ML estimates (not calculations)

With ML-DFT-r2SCAN, we obtain for Ca6NiAgBi2 in P4mm, tetragonal an Im ε_inter at ħω = 1.25 eV of 17.0.
Calculations on PdZn4 in I4/m with ML-DFT-r2SCAN yield a real dielectric function ε1(633 nm) of -16.4.
With ML-DFT-r2SCAN, we obtain for Rb2SrBeH6 in P-1, triclinic an electronic band gap at the r2SCAN level without SOC of 3.83 eV.
With ML-DFT-r2SCAN, we obtain for SmIr2Ge2 in I4/mmm an Im ε_inter at ħω = 1.5 eV of 17.0.
Calculations on LaYZn2P2 in P-3m1, trigonal with ML-DFT-r2SCAN yield a solar absorptance of an opaque sample of 54.4 %.
Calculations on P21/c MoO2(010) on P-62m CaAgAs(10-10) with ML-r2SCAN+rVV10 yield a minimum distance across the interface d_min of 2.09 Å.
With ML-r2SCAN+rVV10 shifted to the HSE06 gap, we obtain for LaPa2P6Se18 in Cc, monoclinic an estimated onset–gap separation (E_onset − E_gap) of 0.081 eV.
With ML-DFT-r2SCAN, we obtain for Ag6PtGe2S14 in P1, triclinic an estimated rate of change of the minimum vertical gap with the natural logarithm of volume of 0.81 eV.
Calculations on Hf2AuGa2 in P4/mbm with ML-DFT-r2SCAN yield an Im ε_inter at ħω = 2 eV of 20.5.
With ML-r2SCAN+U, we obtain for La2SrFeO6 in R-3 (at 300 K) a median phonon scattering time for heat-carrying modes of 1.10 ps.
With ML-r2SCAN+rVV10, we obtain for BiInTe in Pnma, orthorhombic (at 300 K) a frequency at 50% cumulative lattice thermal conductivity of 26.0 cm^-1.
With ML-DFT-r2SCAN, we obtain for Lu2MoO5 in P42/m a V/N of 12.6 Å^3/atom.
With ML-DFT-r2SCAN, we obtain for BaAgPd6 in P4/mmm a C33 of 143 GPa.
Calculations on Mn4Pd5In in C2/m, monoclinic with ML-DFT-r2SCAN yield a g(EF) of 0.244 per eV per atom.
With ML-DFT-r2SCAN, we obtain for SrNbZnGe2 in P4/nmm, tetragonal a −Re(ε)/Im(ε) at a wavelength of 633 nm of 0.01.
Calculations on PdFeZn2 in I4/mmm, tetragonal with ML-DFT-r2SCAN yield a solar absorptance of an opaque sample of 37.0 %.
With ML-DFT-HSE06, we obtain for the O self-interstitial in Ca2CdO3 in P-3m1, trigonal (remark: further charges may be stable) a (+/0) donor level below the conduction band of 3.38 eV.
Calculations on Zr2MnBePt2Sb3 in Imm2, orthorhombic with ML-DFT-r2SCAN yield an absolute DOS spin polarization at EF of 1.0 %.
With ML-DFT-PBEsol, we obtain for HfMnCr2Ga2Fe2C3 in P63mc, hexagonal an absolute DOS spin polarization at EF of 2.5 %.
Calculations on the MgCu2 (111)/hexagonal NbN (10-10) interface with ML-r2SCAN+rVV10 yield a Φ(MgCu2) − Φ(NbN) of -1.28 eV.
With ML-DFT-r2SCAN, we obtain for Sc2AlAg2 in C2/m, monoclinic an Im ε_inter at ħω = 3 eV of 9.1.
With ML-DFT-r2SCAN, we obtain for NbPtB in Pmma, orthorhombic a C12 of 216 GPa.
With ML-r2SCAN+rVV10 shifted to the HSE06 gap, we obtain for Cs3CaZnF7 in I4/mmm, tetragonal a direct-transition absorption coefficient α(589 nm) of 0.0 per μm.
With ML-DFT-r2SCAN, we obtain for Ba2LaAu6 in P6/mmm, hexagonal a lowest plasmon energy of 9.1 eV.